crystal, space group, method, remark, result
Sr2SnBi2, No. 69, ML-r2SCAN, -, predicted band gap 0.0 eV
Y2RhN2, I4/mmm, ML-r2SCAN, -, bulk modulus 164 GPa
Re in Pd at 400 K, -, ML-r2SCAN, -, free energy of segregation to grain boundaries -0.2 eV
amorphous Si56La38Mg6 oxide, -, ML-r2SCAN+rVV10, a learned potential made the glass, formation energy -3.3 eV/atom